| Formula | Symmetry | Method | Hole mass [m_e] |
|---|---|---|---|
| Ti₅Mn₃O₁₆ | Cm | ML-r2SCAN | 7.9 |